At the ML-HSE06 on a learned potential's paths level, oxygen vacancy (V_O) diffusion in Bi2OS2 (space group P4/nmm) (ion charge: -2, path: the easiest) shows a migration barrier Em of 0.43 eV.
At the ML-r²SCAN on a learned potential's paths level, Cu_i diffusion in wurtzite-stannite Cu2MgSe4Si (ion charge: 1, path: the easiest) shows a migration barrier Em of 0.21 eV.